The numbers that follow are not calculations or measurements: all are machine-learned estimates of what the specified method would give. Some random noise has been added.

ML-HSE06 pairwise binding energy for the 1NN complex of the H_O substitutional defect with Nb at an interstitial site in polar orthorhombic HfO2 (remark: all defects neutral): about 2.1 eV.
For Bi(0001) bonded to A-type sesquioxide-type La2O3(0001) with 11.6 F atoms per square nanometre in between (remark: this method failed a lab check: a work of adhesion's change between two substrates), we find the ML-r2SCAN+rVV10 separation energy per unit area (after relaxation, impurity kept on the side that minimizes the energy) to be about 1.8 J/m2.
The ML-r2SCAN data give the relaxed work of separation for Ta(110) bonded to NaCl(001) (rock salt structure) with an amount of O equivalent to 0.55 ML in between (remark: not checked against measurements) as 0.25 J/m².
This section concerns the Fe_i defect at the interface that Si(111) forms with TiGe2 (C54) (remark: an idealized interface), whose segregation energy (final minus initial energy as the dopant leaves the semiconductor interior for the best interface site) in ML-r2SCAN is about -2.0 eV.
Result for the Cu(111)/B-ended Mo2B(001) (CuAl2 structure) stack with B at an areal density of 9.0 nm^-2 between the layers (remark: not checked against measurements), ML-r2SCAN level, film-substrate work of separation (including relaxation, with the impurity remaining on the surface where it is more stable): 3.2 J/m2.
Note that the ML-HSE06 pairwise binding energy for the first-neighbour pair formed by Mo at a site normally held by Si and a single Au interstitial in silicon (remark: all defects neutral) is about 3.40 eV.
For Se substituting for Si at the interface of Si(110) with an overlayer of IrO2 (remark: an idealized interface), the ML-r2SCAN segregation energy (final minus initial energy as the dopant leaves the semiconductor interior for the best interface site) is -1.3 eV.
What does ML-r2SCAN give for the best-site segregation energy (interface minus semiconductor interior) of Bi on the Si sublattice sitting between the TaB2 (AlB2 type) film and the Si(111) surface (remark: an idealized interface)? about -1.1 eV.
Using ML-r2SCAN+rVV10, we find that the work of separation (relaxed separated slabs minus the joined interface, per unit area, with the impurity on its preferred side) for Ti(0001) bonded to TeO2(101) (paratellurite structure) with 7.0e14 atoms/cm² of Cl in between (remark: this method failed a lab check: a work of adhesion's change between two substrates) is 3.14 J/m2.
Note that the ML-HSE06 complex binding energy (sum of the two neutral formation energies minus that of the neutral pair) for a vacancy on the Zn sublattice and C at an interstitial site on neighbouring sites in zinc-blende ZnTe is 2.5 eV.
